Values estimated by a neural network.

Calculations on AgTbBaTe₃ (Cmcm) with ML-HSE06 (remark: 4f levels left out) yield an estimated Eg (direct) of 1.70 eV.
With ML-HSE06, we obtain for TaHf₂SbP₆O₂₄ (I4̄m2) an estimated Eg (direct) of 4.74 eV.
With ML-HSE06, we obtain for H₂₇C₁₉N₁₇O₁₀ (P2) an estimated Eg (direct) of 3.64 eV.
With ML-HSE06, we obtain for TmYTe3 (R3m) (remark: 4f levels left out) an estimated Eg (direct) of 2.41 eV.
With ML-HSE06, we obtain for MoCdRa₂O₆ (Fm3̄m) an estimated Eg (direct) of 3.80 eV.
Calculations on Li₂CsBrF₂ (P2₁/m) with ML-r2SCAN+rVV10 yield an estimated Eg (direct) of 5.70 eV.
Calculations on Mn3ZnCu5As3O17 (Pna21) with ML-r2SCAN+U yield an estimated Eg (direct) of 0.98 eV.
With ML-HSE06, we obtain for BaPbPa₂V₆O₂₃ (P3) an estimated Eg (direct) of 3.66 eV.
With ML-r²SCAN, we obtain for RbSrCeO4 (I4mm) an estimated Eg (direct) of 2.17 eV.
With ML-HSE06, we obtain for Na₂RbCsI₄ (P2/m) an estimated Eg (direct) of 4.64 eV.
Calculations on Mg₂Ba₂As₂O (I4/mmm) with ML-HSE06 yield an estimated Eg (direct) of 1.24 eV.
Calculations on CdNO₃Cl (Pnma) with ML-r2SCAN+rVV10 yield an estimated Eg (direct) of 3.83 eV.
With ML-r2SCAN+U, we obtain for Al₂ScYB₄O₁₂ (P2₁/c) an estimated Eg (direct) of 5.63 eV.
With ML-HSE06, we obtain for GdTlH2PdS2I10 (P21/m) an estimated Eg (direct) of 1.69 eV.
Calculations on Nb2WO6 (P42/mnm) with ML-r2SCAN+U yield an estimated Eg (direct) of 0.64 eV.
With ML-r²SCAN, we obtain for HoYbS3 (Cmcm) (remark: 4f levels left out) an estimated Eg (direct) of 0.17 eV.